# Values estimated by a neural network

| Formula | Method | Electron barrier [eV] |
|---|---|---|
| Cu3Au(111)/lithium chloride (110) (rock salt type) stack | ML-r2SCAN+rVV10 with HSE06 band edges | 4.08 |
| rhodium(111)/yttrium orthoaluminate (010) (orthorhombic perovskite type) stack | ML-r2SCAN+rVV10 with HSE06 band edges | 4.35 |
| Hf(0001) on KBr(001) (rock salt structure) | ML-r2SCAN+rVV10 with HSE06 band edges | 1.40 |
| Al3Sc(111) on BeO(10−10) (wurtzite structure) | ML-r2SCAN+rVV10 with HSE06 band edges | 4.77 |
| NiAl(110) on Ta2O5(111) (B-type pentoxide structure) | ML-r2SCAN+rVV10 with HSE06 band edges | 0.85 |
| niobium(110)/magnesium tungstate (−111) (wolframite type) stack | ML-r2SCAN+rVV10 with HSE06 band edges | 0.71 |
| iron(110)/zirconia(111) (baddeleyite structure) stack | ML-r2SCAN+rVV10 with HSE06 band edges | 1.27 |
| TiN(001) on PbWO4(101) (scheelite structure) | ML-r2SCAN+rVV10 with HSE06 band edges | 0.84 |
| tin(100)/SnO2-terminated barium stannate (001) (cubic perovskite type) stack | ML-r2SCAN+rVV10 with HSE06 band edges | -0.23 |
| platinum(111)/yttrium oxide (110) (bixbyite type) stack | ML-r2SCAN+rVV10 with HSE06 band edges | 3.10 |
| titanium nitride (001)/hafnium oxide (001) (tetragonal zirconia structure) stack | ML-r2SCAN+rVV10 with HSE06 band edges | 1.25 |
| vanadium(110)/yttrium oxyfluoride (0001) (rhombohedral oxyfluoride type) stack | ML-r2SCAN+rVV10 with HSE06 band edges | 2.23 |
| potassium(110)/calcium oxide (110) (rock salt type) stack | ML-r2SCAN+rVV10 with HSE06 band edges | 1.47 |
| Co(0001) on BaWO4(101) (scheelite structure) | ML-r2SCAN+rVV10 with HSE06 band edges | 2.47 |
| silver(001)/SrO-terminated strontium titanate (001) (cubic perovskite type) stack | ML-r2SCAN+rVV10 with HSE06 band edges | 1.35 |
| lithium(110)/aluminum phosphate (10−12) (berlinite type) stack | ML-r2SCAN+rVV10 with HSE06 band edges | 1.65 |